Approximate values from a learned model for materials that may not exist

26.6Al2O3·45.6HfO2·27.8BaO glass was studied in ML-r²SCAN+rVV10 (remark: a learned potential made the glass), where its formation energy per atom (E_form) equals -3.4 eV atom⁻¹.
La0.8Al0.12Si0.08O0.268N0.848 glass was studied in ML-r²SCAN+rVV10 (remark: a learned potential made the glass), where its formation energy per atom (E_form) equals -2.0 eV atom⁻¹.
55.6SiO2·23.5Al2O3·21HfO2 glass was studied in ML-r²SCAN+rVV10 (remark: a learned potential made the glass), where its formation energy per atom (E_form) equals -3.2 eV atom⁻¹.
Within ML-r²SCAN+rVV10, Cu5Se95 glass (remark: a learned potential made the glass) is found to have a formation energy per atom (E_form) of 0.1 eV atom⁻¹.
62.6In2O3·22.8MgO·14.6SnO2 glass was studied in ML-r²SCAN+rVV10 (remark: a learned potential made the glass), where its formation energy per atom (E_form) equals -1.9 eV atom⁻¹.
Within ML-r²SCAN+rVV10, Ge22B43Se35 glass (remark: a learned potential made the glass) is found to have a formation energy per atom (E_form) of -0.1 eV atom⁻¹.
Within ML-r²SCAN, glassy Fe80B15P5 (remark: a learned potential made the glass) is found to have a formation energy per atom (E_form) of 0.0 eV atom⁻¹.
51.5In2O3·31.8GeO2·16.7WO3 glass was studied in ML-r²SCAN+rVV10 (remark: a learned potential made the glass), where its formation energy per atom (E_form) equals -1.9 eV atom⁻¹.
Within ML-r²SCAN, glassy Fe73Sc27 (remark: a learned potential made the glass) is found to have a formation energy per atom (E_form) of 0.0 eV atom⁻¹.
amorphous Zr63Hf16Al15Te6 oxynitride with 39% N was studied in ML-r²SCAN+rVV10 (remark: a learned potential made the glass), where its formation energy per atom (E_form) equals -2.7 eV atom⁻¹.
Within ML-r²SCAN+rVV10, 42.9P2O5·57.1TeO2 glass (remark: a learned potential made the glass) is found to have a formation energy per atom (E_form) of -1.8 eV atom⁻¹.
Within ML-r²SCAN+rVV10, In19Ge8Se73 glass (remark: a learned potential made the glass) is found to have a formation energy per atom (E_form) of -0.3 eV atom⁻¹.
37B2O3·63CaO glass was studied in ML-r²SCAN+rVV10 (remark: a learned potential made the glass), where its formation energy per atom (E_form) equals -3.0 eV atom⁻¹.
Ge0.74Si0.26ON0.667 glass was studied in ML-r²SCAN+rVV10 (remark: a learned potential made the glass), where its formation energy per atom (E_form) equals -1.4 eV atom⁻¹.
Within ML-r²SCAN, glassy Ca60Zr28B5P7 (remark: a learned potential made the glass) is found to have a formation energy per atom (E_form) of 0.0 eV atom⁻¹.
Within ML-r²SCAN+rVV10, 75.4Al2O3·24.6SrO glass (remark: a learned potential made the glass) is found to have a formation energy per atom (E_form) of -3.3 eV atom⁻¹.
B0.71Si0.29O1.156N0.326 glass was studied in ML-r²SCAN+rVV10 (remark: a learned potential made the glass), where its formation energy per atom (E_form) equals -2.2 eV atom⁻¹.
55.9Nb2O5·30.5ZrO2·13.6Sc2O3 glass was studied in ML-r²SCAN+rVV10 (remark: a learned potential made the glass), where its formation energy per atom (E_form) equals -3.1 eV atom⁻¹.
Within ML-r²SCAN, Fe56Si14B30 glass (remark: a learned potential made the glass) is found to have a formation energy per atom (E_form) of 0.0 eV atom⁻¹.
amorphous La71Si25Fe4 oxynitride with 23% N was studied in ML-r²SCAN+rVV10 (remark: a learned potential made the glass), where its formation energy per atom (E_form) equals -3.0 eV atom⁻¹.
Within ML-r²SCAN+rVV10, B21C6N38H35 glass (at.%, density 1.986 g/cm³) (remark: a learned potential made the glass) is found to have a formation energy per atom (E_form) of -0.7 eV atom⁻¹.
Si0.75La0.25O0.432N0.962 glass was studied in ML-r²SCAN+rVV10 (remark: a learned potential made the glass), where its formation energy per atom (E_form) equals -1.9 eV atom⁻¹.
amorphous As10Ge9Bi57S24 was studied in ML-r²SCAN+rVV10 (remark: a learned potential made the glass), where its formation energy per atom (E_form) equals -0.1 eV atom⁻¹.
Within ML-r²SCAN+rVV10, amorphous In36Ge18Se46 (remark: a learned potential made the glass) is found to have a formation energy per atom (E_form) of -0.4 eV atom⁻¹.